Estimates for ideal, clean interfaces

We ran ML-estimated r²SCAN+rVV10 on MgCl2(0001) [P-3m1] on top of BeO(0001)A [P63mc] and found that its ideal work of separation (W_sep) is 0.28 J/m².
We ran ML-estimated r²SCAN+rVV10 on TaTe2(20-1) [C2/m] on top of BiOF(001) [P4/nmm] (remark: this method failed a lab check: work of separation) and found that its ideal work of separation (W_sep) is 0.3 J/m².
When a Rh(001) coating on TaN(10−11) (ε-TaN structure) is calculated with ML-estimated r²SCAN+rVV10 (remark: this method has passed no lab check, and failed one on pairs that react), the separation work is 4.21 J/m².
We ran ML-estimated r²SCAN+rVV10 on LuIr2(100) [Fd-3m] on top of YZn(100) [Pm-3m] and found that its ideal work of separation (W_sep) is 4.12 J/m².
We ran ML-estimated r²SCAN+rVV10 on Fm-3m CoSi2(111) on P-3m1 CaMg2As2(0001) (remark: this method failed a lab check: work of separation) and found that its ideal work of separation (W_sep) is 1.35 J/m².
When Fm-3m PbS(111) on R-3m RbLaS2(0001) is calculated with ML-estimated r²SCAN+rVV10, the ideal work of separation (W_sep) is 0.91 J/m².
We ran ML-estimated r²SCAN+rVV10 on YPt3(100) [Pm-3m] on top of LaRh(001) [Cmcm] and found that its ideal work of separation (W_sep) is 3.59 J/m².
When TaMoN(001) [P4/nmm] on top of CuSe2(101) [Pnnm] is calculated with ML-estimated r²SCAN+rVV10, the ideal work of separation (W_sep) is 1.47 J/m².
We ran ML-estimated r²SCAN+rVV10 on Pd(100) [Fm-3m] on top of Gd2BiO2(101) [I4/mmm] and found that its ideal work of separation (W_sep) is 2.44 J/m².
When PaAs2(001) [P4/nmm] on top of LaRu2(111) [Fd-3m] is calculated with ML-estimated r²SCAN+rVV10, the ideal work of separation (W_sep) is 1.99 J/m².
When P-3m1 Pr2O2S(0001) on Pnma YAlO3(110) is calculated with ML-estimated r²SCAN+rVV10, the ideal work of separation (W_sep) is 1.22 J/m².
We ran ML-estimated r²SCAN+rVV10 on R3m Sb2TeSe2(0001) on P-3m1 Pd3P2S8(0001) and found that its ideal work of separation (W_sep) is 0.16 J/m².
When a Pt(001) coating on LaInO3(001) (orthorhombic perovskite type) is calculated with ML-estimated r²SCAN+rVV10 (remark: this method failed a lab check: a work of adhesion's change between two substrates), the separation work is 1.83 J/m².
We ran ML-estimated r²SCAN+rVV10 on Ti3B4(001) [Immm] on top of YPd3(110) [Pm-3m] and found that its ideal work of separation (W_sep) is 3.68 J/m².
When YSb(100) [Fm-3m] on top of SrZrN2(10-14) [R-3m] is calculated with ML-estimated r²SCAN+rVV10 (remark: this method failed a lab check: work of separation), the ideal work of separation (W_sep) is 0.8 J/m².
When a Ti(0001) coating on W-ended WC(0001) (tungsten carbide type) is calculated with ML-estimated r²SCAN+rVV10 (remark: this method has passed no lab check, and failed one on pairs that react), the separation work is 5.27 J/m².
We ran ML-estimated r²SCAN+rVV10 on Ru(0001) [P63/mmc] on top of TiAlN2(110) [P4/mmm] [rock salt (100)] and found that its ideal work of separation (W_sep) is 2.76 J/m².
When a Re(0001) coating on Li-ended LiAlO2(101) (γ-LiAlO2 type) is calculated with ML-estimated r²SCAN+rVV10 (remark: this method failed a lab check: a work of adhesion's change between two substrates), the separation work is 0.75 J/m².
When Mo2C(010) [Pbcn] on top of YH2(110) [Fm-3m] is calculated with ML-estimated r²SCAN+rVV10, the ideal work of separation (W_sep) is 2.87 J/m².
When HfSi(001) [Pnma] on top of Ta2N(10-10) [P-31m] is calculated with ML-estimated r²SCAN+rVV10, the ideal work of separation (W_sep) is 2.98 J/m².
We ran ML-estimated r²SCAN+rVV10 on Im-3m Nb(110) on Pm-3m BaMoO3(110) and found that its ideal work of separation (W_sep) is 2.61 J/m².
When Pm-3m FeCo(110) on Pm-3m ZrIr3(111) is calculated with ML-estimated r²SCAN+rVV10, the ideal work of separation (W_sep) is 4.52 J/m².
When Fm-3m TbAs(100) on Pbam PbZrO3(001) is calculated with ML-estimated r²SCAN+rVV10 (remark: this method failed a lab check: work of separation), the ideal work of separation (W_sep) is 1.7 J/m².
We ran ML-estimated r²SCAN+rVV10 on W(110) [Im-3m] on top of LiI(110) [Fm-3m] (remark: this method failed a lab check: work of separation) and found that its ideal work of separation (W_sep) is 0.68 J/m².
When a Pt(001) coating on Hf-ended HfB2(0001) (aluminium diboride type) is calculated with ML-estimated r²SCAN+rVV10 (remark: this method has passed no lab check, and failed one on pairs that react), the separation work is 6.98 J/m².
We ran ML-estimated r²SCAN+rVV10 on MgAu(110) [Pm-3m] on top of CuAl2(101) [I4/mcm] and found that its ideal work of separation (W_sep) is 2.07 J/m².
We ran ML-estimated r²SCAN+rVV10 on Pm-3m LiTl(111) on Pa-3 PdAs2(111) and found that its ideal work of separation (W_sep) is 1.91 J/m².
When a Cu3Au(111) coating on YSi(010) (CrB type) is calculated with ML-estimated r²SCAN+rVV10 (remark: this method has passed no lab check, and failed one on pairs that react), the separation work is 2.64 J/m².
We ran ML-estimated r²SCAN+rVV10 on Hf3AlN(010) [Cmcm] on top of CrB(021) [Cmcm] and found that its ideal work of separation (W_sep) is 6.09 J/m².
We ran ML-estimated r²SCAN+rVV10 on Ni(110) [Fm-3m] on top of SrBi2Ta2O9(100) [Cmc21] (remark: this method failed a lab check: work of separation) and found that its ideal work of separation (W_sep) is 1.82 J/m².
We ran ML-estimated r²SCAN+rVV10 on ZrPtGe(001) [Pnma] on top of Sr2Ge(010) [Pnma] (remark: this method failed a lab check: work of separation) and found that its ideal work of separation (W_sep) is 2.21 J/m².
We ran ML-estimated r²SCAN+rVV10 on Mo5Ge3(100) [I4/mcm] on top of Fe2B(001) [I4/mcm] and found that its ideal work of separation (W_sep) is 3.5 J/m².